Machine-learning estimates, not calculations

Calculations on a rhombohedral RbSmSe2(10-11)/cubic LaP(100) stack with ML-predicted r²SCAN+rVV10 yield a work of separation W_sep of 0.45 J m⁻².
Calculations on a monoclinic AlNbO4(110)/tetragonal CsAuCl3(112) stack with ML-predicted r²SCAN+rVV10 yield a work of separation W_sep of 0.47 J m⁻².
Calculations on I4/mcm Mo5Ge3(100) on P42/nmc ZrO2(001) with ML-predicted r²SCAN+rVV10 (remark: this method failed a lab check: work of separation) yield a work of separation W_sep of 1.52 J m⁻².
With ML-predicted r²SCAN+rVV10, we obtain for a hexagonal BaAg5(11-21)/cubic LaZn(110) stack a work of separation W_sep of 1.66 J m⁻².
Calculations on a cubic TaIr3(111)/cubic CdTe(111)B stack with ML-predicted r²SCAN+rVV10 (remark: this method failed a lab check: work of separation) yield a work of separation W_sep of 1.93 J m⁻².
Calculations on an anti-ThCr2Si2-type Gd2BiO2(001)/orthorhombic Sb2S3(100) stack with ML-predicted r²SCAN+rVV10 (remark: this method failed a lab check: work of separation) yield a work of separation W_sep of 2.47 J m⁻².
With ML-predicted r²SCAN+rVV10, we obtain for P213 CoSi(100) on P3121 B2O3(01-11) (remark: this method failed a lab check: work of separation) a work of separation W_sep of 0.34 J m⁻².
With ML-predicted r²SCAN+rVV10, we obtain for a monoclinic MoO2(010)/delafossite PtCoO2(0001) stack a work of separation W_sep of 3.69 J m⁻².
Calculations on a fcc Ni(100)/columbite MgNb2O6(010) stack with ML-predicted r²SCAN+rVV10 (remark: this method failed a lab check: work of separation) yield a work of separation W_sep of 1.75 J m⁻².
Calculations on a monoclinic Ni5Ge3(100)/orthorhombic KAuO2(011) stack with ML-predicted r²SCAN+rVV10 (remark: this method failed a lab check: work of separation) yield a work of separation W_sep of 1.42 J m⁻².
With ML-predicted r²SCAN+rVV10, we obtain for I4/mmm NbGa3(101) on Pm-3m KMgF3(100) (remark: this method failed a lab check: work of separation) a work of separation W_sep of 0.39 J m⁻².
With ML-predicted r²SCAN+rVV10, we obtain for Fm-3m Rh2P(111) on P21/m TaSe3(10-1) a work of separation W_sep of 0.91 J m⁻².
With ML-predicted r²SCAN+rVV10, we obtain for Pnnm CuSe2(001) on Pnma MoGe2(001) a work of separation W_sep of 2.4 J m⁻².
With ML-predicted r²SCAN+rVV10, we obtain for Pnma IrGe(101) on P-3m1 Ta2C(0001) a work of separation W_sep of 4.95 J m⁻².
With ML-predicted r²SCAN+rVV10, we obtain for an orthorhombic NiSi(111)/orthorhombic ZrSi(001) stack a work of separation W_sep of 3.53 J m⁻².
Calculations on a cubic PtAl(100)/cubic C(100) stack with ML-predicted r²SCAN+rVV10 (remark: this method failed a lab check: work of separation) yield a work of separation W_sep of 3.27 J m⁻².